Estimates for ideal, clean interfaces

P4/mmm NbIr(101) on I-42d CuBS2(110)
functional: ML-r2SCAN+rVV10
remark: this method failed a lab check: work of separation
interfacial work of separation: 2 J/m2

TiAl₃(101) [I4/mmm]/SrBi₂O₄(100) [C2/m]
functional: ML-r2SCAN+rVV10
remark: this method failed a lab check: work of separation
interfacial work of separation: 1 J/m2

TbAs(100) [Fm3̄m]/ThTe(110) [Pm3̄m]
functional: ML-r2SCAN+rVV10
interfacial work of separation: 1.4 J/m2

P63/mmc Ti3Al(0001) on I-42d AgGaS2(103)
functional: ML-r2SCAN+rVV10
remark: this method failed a lab check: work of separation
interfacial work of separation: 2.8 J/m2